Output of a DFT surrogate for known or invented materials.

Y3Lu6Ti4Mn3O24 (P-4), at 300 K
functional: ML-r²SCAN+U
κ$_L$ at 100 nm grain size: 2.07 W m⁻¹ K⁻¹

K2Zn(SeO3)2 (R-3m), at 300 K
functional: ML-DFT (r2SCAN)
κ$_L$ at 100 nm grain size: 1.46 W m⁻¹ K⁻¹

La$_2$BaS$_4$ (I-42d, no. 122), at a temperature of 300 K
functional: ML-DFT (r2SCAN)
κ$_L$ at 100 nm grain size: 1.39 W m⁻¹ K⁻¹

CuAl$_4$O$_7$ (Cmcm, no. 63), at a temperature of 300 K
functional: ML-DFT (r2SCAN)
κ$_L$ at 100 nm grain size: 7.7 W m⁻¹ K⁻¹

IrSF (R3), at 300 K
functional: ML-DFT (r2SCAN)
κ$_L$ at 100 nm grain size: 10.3 W m⁻¹ K⁻¹

BaMgTiMnO$_6$ (R-3m, no. 166), at a temperature of 300 K
functional: ML-r²SCAN+U
κ$_L$ at 100 nm grain size: 4.06 W m⁻¹ K⁻¹

Ba$_2$PdTiO$_6$ (Fm-3m, no. 225), at a temperature of 300 K
functional: ML-DFT (r2SCAN)
κ$_L$ at 100 nm grain size: 5.0 W m⁻¹ K⁻¹

K$_{10}$RbTe$_{14}$O$_{50}$ (C2/c, no. 15), at a temperature of 300 K
functional: ML-DFT (r2SCAN)
κ$_L$ at 100 nm grain size: 1.09 W m⁻¹ K⁻¹

Gd$_2$GeB$_2$O$_8$ (Pbcn, no. 60), at a temperature of 300 K
functional: ML-DFT (r2SCAN)
κ$_L$ at 100 nm grain size: 3.53 W m⁻¹ K⁻¹

ordered Zn$_{0.5}$Cd$_{0.5}$F$_2$ (Cmmm, no. 65), at a temperature of 300 K
functional: ML-r²SCAN+U
κ$_L$ at 100 nm grain size: 4.02 W m⁻¹ K⁻¹

CsGa$_4$Fe$_2$P$_3$Se$_6$ (Cmcm, no. 63), at a temperature of 300 K
functional: ML-r²SCAN+rVV10
κ$_L$ at 100 nm grain size: 2.03 W m⁻¹ K⁻¹

SrBr2 (Pnnm), at 300 K
functional: ML-r²SCAN+rVV10
κ$_L$ at 100 nm grain size: 0.94 W m⁻¹ K⁻¹

Dy(CO$_3$)Cl (Pnma, no. 62), at a temperature of 300 K
functional: ML-DFT (r2SCAN)
κ$_L$ at 100 nm grain size: 1.91 W m⁻¹ K⁻¹

Na$_2$CeN$_2$ (P-3m1, no. 164), at a temperature of 300 K
functional: ML-DFT (r2SCAN)
κ$_L$ at 100 nm grain size: 4.9 W m⁻¹ K⁻¹

SrGa$_2$TeSe$_3$ (P-1, no. 2), at a temperature of 300 K
functional: ML-r²SCAN+rVV10
κ$_L$ at 100 nm grain size: 0.97 W m⁻¹ K⁻¹

KPt2Se3 (R-3m), at 300 K
functional: ML-DFT (r2SCAN)
κ$_L$ at 100 nm grain size: 2.09 W m⁻¹ K⁻¹